None of the values below was calculated or measured; each is a machine-learned estimate of what the named method would yield. Some random noise has been added.

Within the ML-estimated HSE06 approximation, the binding energy (drop in energy from two distant neutral defects to one neutral pair) for the nearest-neighbour pair of the Ta_Ge substitutional defect and the Se-on-Si substitution in SiGe (F-43m) takes the value 1.3 eV.
Turning to the 1NN complex of one As atom in place of a host Si atom with interstitial Pd in SiGe, the ML-estimated HSE06 binding energy (cost of moving the two defects far apart, all species neutral) amounts to 0.2 eV.
For the defect-defect binding energy for a pair of adjacent defects in SiGe, ordered as zinc blende (the real alloy is random) comprising Nb substituting for Si and Pd at an interstitial site (remark: all defects neutral), the ML-estimated HSE06 value is about 0.88 eV.
For the nearest-neighbour pair of Na occupying one Ge site and one S atom in an interstitial position in germanium, the association energy (energy released on pairing, with all species neutral) expected from ML-estimated HSE06 is 2.2 eV.
Question: For a complex of one vacancy and one Sb and one As on adjoining lattice sites in germanium, what is the total association energy (energy released when the vacancy and all dopants come together, all species neutral) in ML-estimated HSE06? Answer: 3.4 eV.
As for the nearest-neighbour configuration of one W atom in place of a host Si atom and a single Mg atom replacing Ge in SiGe (F-43m), the pair dissociation energy (energy needed to split the neutral pair into isolated neutral defects) with ML-estimated HSE06 comes out at 2.2 eV.
This section concerns Zr at a site normally held by Ge as a nearest neighbour of La occupying one Si site in SiGe, ordered as zinc blende (the real alloy is random), whose neutral binding energy (referenced to the two isolated neutral defects, positive if pairing is favoured) in ML-estimated HSE06 is about 2.40 eV.
For Ge (Fd-3m) containing the In_Ge substitutional defect and one Ti atom in an interstitial position as nearest neighbours, the pair stabilization energy (energy saved by combining two neutral defects into a neutral complex) at the ML-estimated HSE06 level of theory is 1.8 eV.
If you need the capture energy (drop in energy on adding one neutral interstitial to the neutral cluster) for the dopant-decorated vacancy Se3V in Ge (Fd-3m) after capturing an extra Zr atom between lattice sites, ML-estimated HSE06 gives 2.4 eV.
The table lists the ML-estimated HSE06 binding energy (drop in energy from two distant neutral defects to one neutral pair) for SiGe, ordered as zinc blende (the real alloy is random) containing a single W atom replacing Si and Nb at a site normally held by Si as nearest neighbours as 2.0 eV.
Modelling Ge (Fd-3m) containing Ru at an interstitial site attached to a vacancy with one Si on neighbouring lattice sites with ML-estimated HSE06, one finds that the interstitial binding energy (relative to the existing neutral cluster and a distant neutral interstitial, positive if bound) is 4.19 eV.
For a complex of substitutional Ta and Fe on a host lattice site at nearest-neighbour separation in silicon, the neutral-state binding energy at the ML-estimated HSE06 level of theory is 2.2 eV.
ML-estimated HSE06 | a pair of adjacent defects in Ge comprising a substitutional Cr atom and Li on the Ge sublattice | complex binding energy (sum of the two neutral formation energies minus that of the neutral pair) | 1.2 eV
The ML-estimated HSE06 binding energy (cost of moving the two defects far apart, all species neutral) for a complex of one Hf atom in place of a host Ge atom and the Ru_Si substitutional defect at nearest-neighbour separation in SiGe (F-43m) is 1.3 eV.
This section concerns substitutional Sn as a nearest neighbour of Re on the Si sublattice in Si (Fd-3m), whose pair binding energy (neutral charge states, negative if unbound) in ML-estimated HSE06 is about 0.0 eV.
Evaluating the pairwise binding energy for Si (Fd-3m) with an interstitial N atom sitting right next to substitutional N on the Si site (remark: all defects neutral) with ML-estimated HSE06 gives 2.37 eV.
